Output of a DFT surrogate for materials that may not exist:

formula, space group, case, method, remark, result
SrRuF5, Pbcm, -, ML-hybrid DFT (HSE06), -, electronic permittivity 2.46
interface of Al₀.₈₇₅Ga₀.₁₂₅P₀.₆₈₇₅Sb₀.₃₁₂₅ with GaAs (substrate: InP(001)), -, -, ML-HSE06 + spin-orbit coupling, this method failed a lab check, electron barrier from the first layer into the second -0.23 eV
tetragonal NbP(101)/hexagonal BaAl₂O₄(0001) interface, -, -, ML-r2SCAN+rVV10 with HSE06 band edges, this method failed a lab check, electron barrier 1.51 eV
NaH, P63/mmc, -, ML-DFT (r2SCAN), without LO-TO splitting, highest zone-center phonon 910 cm⁻¹
CH5NaO6P2, P21/c, -, ML-r2SCAN+rVV10, without LO-TO splitting, highest zone-center phonon 3398 cm⁻¹
tetragonal Sm₂O₂Te(101) on a rhombohedral Al₄C₃(0001) substrate, -, -, ML-r2SCAN+rVV10 with HSE06 band edges, 4f levels left out, valence offset (film less substrate) 0.40 eV
Zn₄Er₂Ac₄S₁₃, #8, -, ML-r2SCAN+U, -, shear modulus 31.7 GPa
RuIn31P32, Cmm2, -, ML-r2SCAN+rVV10, -, formation energy -0.31 eV per atom
InGaSeS2, Cmc21, at 300 K, ML-r2SCAN+rVV10, -, isotopically pure lattice thermal conductivity 4.9 W/(m K)
orthorhombic Fe₃Al₂Si₄(010)/cubic Ge(110) interface, -, -, ML-r2SCAN+rVV10 with HSE06 band edges, this method failed a lab check, electron barrier 0.78 eV
amorphous Zr₅₉Sb₄₁ (at.%), -, -, ML-r2SCAN+rVV10, a learned potential made the glass, density 6.76 g/cm³
amorphous Si45Ca36B19 oxide, -, -, ML-r2SCAN+rVV10, a learned potential made the glass, formation energy -3.06 eV/atom
"amorphous Al₂O₃–WO₃–BaO (72.4 mol% Al₂O₃, 19 mol% WO₃, 8.6 mol% BaO)", -, -, ML-r2SCAN with HSE06's shift, a learned potential made the glass; this method failed a lab check, estimated Tauc gap 4.47 eV
GaCr2VO6, R3, -, ML-r2SCAN+U, -, electron effective mass 10.2 electron masses
Tl(0001) on LiCl(001) (rock salt structure), -, -, ML-r2SCAN+rVV10 with HSE06 band edges, -, electron barrier 3.33 eV
Mo(110) on top of SrF₂(111), -, -, ML-r2SCAN+rVV10 with HSE06 band edges, -, electron barrier 2.86 eV